A fitted model's guesses for materials that may not exist (not calculations).

## P$_{27.3}$Al$_{1.7}$O$_{70.9}$ glass
ML-r²SCAN+rVV10 results
remark: a learned potential made the glass
modulus of elasticity: 55 GPa

## amorphous La78Al22 oxide
ML-r²SCAN+rVV10 results
remark: a learned potential made the glass
modulus of elasticity: 83 GPa